Machine-learning estimates, not calculations

Calculations on a WC(10-11)/BaAg5(0001) stack with estimated r²SCAN+rVV10 yield a work of separation of 2.4 J m-2.
With estimated r²SCAN+rVV10, we obtain for an YAg(100)/ZnTe(110) stack (remark: this method failed a lab check: work of separation) a work of separation of 1.9 J m-2.
Calculations on Pm-3m YPd3(110) on F-43m InP(110) with estimated r²SCAN+rVV10 (remark: this method failed a lab check: work of separation) yield a work of separation of 2.5 J m-2.
Calculations on a Zr3AlN(010)/SrAu2O4(110) stack with estimated r²SCAN+rVV10 (remark: this method failed a lab check: work of separation) yield a work of separation of 6.4 J m-2.